Predictions of a model fitted to DFT for possibly hypothetical materials (not simulated directly):

Calculations on Y0.5Bi0.5Al0.5Lu0.5O3/CaTiO3 on SrTiO3(001) with an ML model of a dielectric-dependent hybrid with spin–orbit coupling (remark: this method failed a lab check) yield a hole barrier from the first layer into the second of 1.1 eV. Calculations on the TaB2/Si(110) contact, with interfacial Ir with ML-r2SCAN yield an interface energy of 0.6 J/m². With ML-r2SCAN+U, we obtain for PbPa2O6 (space group P-3m1) a bulk modulus of 147 GPa. With ML-r2SCAN, we obtain for HoCoFeCP (space group C2/m) (remark: 4f levels left out) an estimated band gap of 0.0 eV. Calculations on amorphous Fe-Si-P (30 at.% Si and 19 at.% P, balance Fe) with ML-r2SCAN (remark: a learned potential made the glass; the modulus is about 15% above a fully relaxed glass's) yield a Young's modulus of 175 GPa. Calculations on KrF2(112) grown on LaSeF(10-12) with ML-r2SCAN+rVV10 with HSE06 band edges yield a valence offset (film less substrate) of -2.4 eV. Calculations on Co5S6 (space group Fm-3m) with ML-r2SCAN yield a plasma frequency of 1.8 eV. Calculations on C18H11IN2O (space group P-1) with ML-r2SCAN+rVV10 yield an estimated band gap of 2.2 eV.